Learned estimates of DFT results (not first-principles results):

junction between In₀.₃₁₂₅Al₀.₆₈₇₅As₀.₉₃₇₅P₀.₀₆₂₅ and Al₀.₈₇₅Ga₀.₁₂₅As₀.₁₂₅P₀.₈₇₅ on a (001) Al₀.₆₂₅Ga₀.₃₇₅As substrate | ML-HSE06 + SOC (remark: this method failed a lab check) | electron barrier from the first layer into the second -0.43 eV
GaSb/Al0.75Ga0.25Sb on In0.25Al0.75Sb(001) | ML-HSE06 + SOC (remark: this method failed a lab check) | electron barrier from the first layer into the second 0.58 eV
junction between GaSb₀.₅As₀.₅ and Al₀.₅Ga₀.₅As₀.₉₃₇₅Sb₀.₀₆₂₅ on a (001) AlAs substrate | ML-HSE06 + SOC (remark: this method failed a lab check) | electron barrier from the first layer into the second 0.14 eV
junction between In₀.₅Al₀.₃₇₅Ga₀.₁₂₅As₀.₄₃₇₅Sb₀.₅₆₂₅ and AlSb₀.₅As₀.₅ on a (001) InSb substrate | ML-HSE06 + SOC (remark: this method failed a lab check) | electron barrier from the first layer into the second 0.29 eV